Surrogate-model predictions

When Ta replacing Hf next to the Co interstitial (Ta_Hf–Co_i) in monoclinic hafnium oxide (space group P21/c, No. 14) is calculated with ML-estimated HSE, the binding energy (positive if they attract) (Ta_Hf(+1) + Co_i(+2) → Ta_Hf–Co_i(+3)) is -0.46 eV.